According to ML-r2SCAN, HfTi5N3 (C2/m) has a bulk modulus B of 202 GPa.
At the ML-r2SCAN level, Ca2PdZn4Ge3 (No. 115) shows a predicted VBM–CBM gap of 0.00 eV.